Estimates from a network trained on simulations for known or invented materials (not calculations):

hexagonal Ba7 Br2 F12 [P-6]
functional: ML-DFT-r2SCAN
electronic polarisability: 36.2 Å³ per formula unit

PdF2 [R-3m]
functional: ML-DFT-HSE06
electronic polarisability: 4.39 Å³ per formula unit

monoclinic Al2 Cu5 Ga3 Te20 Zn10 [Cc]
functional: ML-DFT-HSE06
electronic polarisability: 85 Å³ per formula unit

triclinic C34H20CaO8 [P-1]
functional: ML-DFT-HSE06
electronic polarisability: 51.4 Å³ per formula unit

trigonal Bi1 Cr1 O6 Se1 [P-31c]
functional: ML-DFT-HSE06
electronic polarisability: 14.6 Å³ per formula unit

triclinic Bi2 Br7 Rb1 [P-1]
functional: ML-DFT-HSE06
electronic polarisability: 42.9 Å³ per formula unit

triclinic Br7 La2 Rb1 [P-1]
functional: ML-DFT-HSE06
electronic polarisability: 37.2 Å³ per formula unit

K2AgAs [Cmcm]
functional: ML-DFT-HSE06
electronic polarisability: 17.8 Å³ per formula unit

orthorhombic F7 Ga1 Na2 Ni1 [Pnma]
functional: ML-DFT-HSE06
electronic polarisability: 8.0 Å³ per formula unit

tetragonal B1 N1 Si2 [I-42d]
functional: ML-DFT-r2SCAN
electronic polarisability: 8.0 Å³ per formula unit

monoclinic Ba1 O5 Ti2 [C2]
functional: ML-DFT-HSE06
electronic polarisability: 13.4 Å³ per formula unit

orthorhombic Ba1 Cu1 O5 Y2 [Immm]
functional: ML-DFT-HSE06
electronic polarisability: 15.4 Å³ per formula unit

Ca2Si5N8 [Pmn21]
functional: ML-DFT-r2SCAN
electronic polarisability: 22.1 Å³ per formula unit

tetragonal Fe5 Ir3 Ni3 O17 [P42/mbc]
functional: ML-DFT-HSE06
electronic polarisability: 45.7 Å³ per formula unit

trigonal O6 S1 Sr1 Zr1 [P312]
functional: ML-DFT-r2SCAN
electronic polarisability: 12.4 Å³ per formula unit

rhombohedral Ba3 O9 Y4 [R3]
functional: ML-DFT-r2SCAN
electronic polarisability: 32.1 Å³ per formula unit

LiFe2Rh3O8 [R3m]
functional: ML-r²SCAN+U and PBEsol+U
electronic polarisability: 26.0 Å³ per formula unit

monoclinic F1 O5 Pr2 Sb1 [P21/c]
functional: ML-r²SCAN and HSE06
electronic polarisability: 14.2 Å³ per formula unit

tetragonal Ag1 O1 Sm1 Te1 [P4/nmm]
functional: ML-DFT-HSE06
electronic polarisability: 13.7 Å³ per formula unit

HgS2 [Pa-3]
functional: ML-DFT-HSE06
electronic polarisability: 10.6 Å³ per formula unit

monoclinic H1 I1 Mg1 O4 [C2]
functional: ML-DFT-HSE06
electronic polarisability: 8.5 Å³ per formula unit

orthorhombic Br1 Fe1 O3 V1 [Pnma]
functional: ML-DFT-HSE06
electronic polarisability: 11.8 Å³ per formula unit

orthorhombic Br5 La1 Na2 [Cmcm]
functional: ML-DFT-HSE06
electronic polarisability: 24.4 Å³ per formula unit

CoPb2WF11 [I-4]
functional: ML-DFT-HSE06
electronic polarisability: 21.0 Å³ per formula unit